non-crystalline Mo6P61Zr33 by ML-r2SCAN (remark: a learned potential made the glass) → ΔE_f -0.87 eV/atom